amorphous ZrO<sub>2</sub>-HfO<sub>2</sub>-ZnO (24 mol% HfO<sub>2</sub> and 23 mol% ZnO, balance ZrO<sub>2</sub>) by ML-r²SCAN+rVV10 (remark: a learned potential made the glass) -> Young's modulus 133 GPa
amorphous Te<sub>74</sub>Ge<sub>18</sub>Ag<sub>8</sub> by ML-r²SCAN+rVV10 (remark: a learned potential made the glass) -> Young's modulus 24 GPa
amorphous Ni<sub>49</sub>Co<sub>37</sub>B<sub>14</sub> by ML-r²SCAN (remark: a learned potential made the glass; the modulus is about 15% above a fully relaxed glass's) -> Young's modulus 142 GPa
amorphous Si<sub>0.95</sub>Ba<sub>0.05</sub>O<sub>1.47</sub>N<sub>0.32</sub> by ML-r²SCAN+rVV10 (remark: a learned potential made the glass) -> Young's modulus 86 GPa
amorphous Si35N28Al24Ca13 oxynitride with 30% N by ML-r²SCAN+rVV10 (remark: a learned potential made the glass) -> Young's modulus 132 GPa
amorphous W53Ga28Si19 oxide by ML-r²SCAN+rVV10 (remark: a learned potential made the glass) -> Young's modulus 41 GPa
amorphous Nb<sub>2</sub>O<sub>5</sub>/B<sub>2</sub>O<sub>3</sub>-doped SiO<sub>2</sub> (10.3 mol% Nb<sub>2</sub>O<sub>5</sub> and 4.6 mol% B<sub>2</sub>O<sub>3</sub>) by ML-r²SCAN+rVV10 (remark: a learned potential made the glass) -> Young's modulus 56 GPa
amorphous Si77B12Ni11 oxide by ML-r²SCAN+rVV10 (remark: a learned potential made the glass) -> Young's modulus 59 GPa
amorphous TeO<sub>2</sub>/TiO<sub>2</sub>/Nb<sub>2</sub>O<sub>5</sub>-doped ZrO<sub>2</sub> (17.5 mol% TeO<sub>2</sub>, 4.1 mol% TiO<sub>2</sub> and 3.1 mol% Nb<sub>2</sub>O<sub>5</sub>) by ML-r²SCAN+rVV10 (remark: a learned potential made the glass) -> Young's modulus 110 GPa
amorphous Ge25Te18Se23S34 by ML-r²SCAN+rVV10 (remark: a learned potential made the glass) -> Young's modulus 15 GPa
amorphous Hf<sub>0.91</sub>Mg<sub>0.09</sub>O<sub>0.23</sub>N<sub>1.12</sub> by ML-r²SCAN+rVV10 (remark: a learned potential made the glass) -> Young's modulus 170 GPa
amorphous Co<sub>57</sub>P<sub>34</sub>B<sub>9</sub> by ML-r²SCAN (remark: a learned potential made the glass; the modulus is about 15% above a fully relaxed glass's) -> Young's modulus 173 GPa
amorphous Mo83Zn17 oxynitride with 50% N by ML-r²SCAN+rVV10 (remark: a learned potential made the glass) -> Young's modulus 115 GPa
amorphous Mn<sub>72</sub>B<sub>24</sub>Nb<sub>4</sub> by ML-r²SCAN (remark: a learned potential made the glass; the modulus is about 15% above a fully relaxed glass's) -> Young's modulus 146 GPa
amorphous Au44Ti29Ge27 oxide by ML-r²SCAN+rVV10 (remark: a learned potential made the glass) -> Young's modulus 65 GPa
amorphous As51S49 by ML-r²SCAN+rVV10 (remark: a learned potential made the glass) -> Young's modulus 15 GPa